# Surrogate-model predictions for known or invented materials

Calculations on Ca9Mn3V6Mo8O42 (Cm, no. 8) with ML-r2SCAN+U yield a Poisson ratio of 0.307.
With ML-r2SCAN, we obtain for YMg2Al (P4/mmm, no. 123) a Poisson ratio of 0.245.
Calculations on Fe3NiCo2 (Cmmm, no. 65) with ML-r2SCAN yield a Poisson ratio of 0.290.
With ML-r2SCAN, we obtain for YAl14Ga11 (P-6, no. 174) a Poisson ratio of 0.392.